Estimated by a model fitted to DFT

P63/mmc La(0001) on Pm-3n Mo3Si(100) by surrogate r2SCAN+rVV10 => work of separation (WoS) 3.16 J/m²